Estimates, from a fitted model

For each compound: ML-estimated a-axis lattice constant [Å]; ML-estimated shear modulus [GPa]; ML-estimated volume per atom [Å³ per atom]; ML-estimated melting temperature [K]
SrRh2H2 (No. 139), 4.278 44.6 13.34 1320
Li2.67Fe0.33N (No. 191), 4.667 38.3 10.86 1176
Li3WFSe4 (No. 129), 7.51 10.5 21.6 856
KIn9Al2 (No. 191), 7.83 14.5 26.6 570
LaMgCu4 (No. 216), 6.85 31.3 16.98 1097
KLi5Se3 (No. 190), 6.181 20.6 20.7 1273
TmFe6Ge6 (No. 191), 5.187 84 13.91 1434
CoRuVIn (No. 225), 6.47 75 14.16 1565